ML estimates.

Task: estimate the ML-r²SCAN result for La15Hf3Ga3Co8Cu [P3m1].
Answer: lowest plasma frequency 1.40 eV

Task: estimate the ML-r²SCAN result for Ca2MgC3P2 [P-3m1, no. 164].
Answer: volume 17.0 Å³ per atom